| crystal | symmetry | system | theory | remark | result |
|---|---|---|---|---|---|
| WC (10-10)/Gd4Ti3O12 (0001) (R-3) | - | - | ML-r2SCAN+rVV10 with HSE06 band edges | this method failed a lab check; 4f levels left out | electron Schottky barrier 1.9 eV |
| LiScCr2O8 | I-4m2 | - | ML-r2SCAN | - | hole effective mass 4 m_e |
| K2FeAs2PdF12 | C2/c | - | ML-PBEsol+U | - | electronic part of the relative permittivity (εel) 2.5 |
| MgCd2ZnO4 | Imma | (010) surface plane | ML-r2SCAN+rVV10 | - | VBM depth below vacuum 4.9 eV |
| Ba2AgAsS | P6_3/mmc | (0001) surface plane | ML-r2SCAN+rVV10 | - | VBM depth below vacuum 2.8 eV |
| amorphous HfO2 with a crystalline TiWC2 metal gate, with 2 O/nm² at the interface | - | - | ML-r2SCAN | a learned potential made the glass | rigid work of separation 3.1 J/m^2 |
| Fm-3m CrN(100) on P21/m HfS3(001) | - | - | ML-r2SCAN+rVV10 | this method failed a lab check | W_sep 0.7 J/m^2 |
| a-Si0.76Sc0.14Al0.06La0.04O1.12N0.5 | - | - | ML-r2SCAN | a learned potential made the glass | predicted energy gap including band tails 3.2 eV |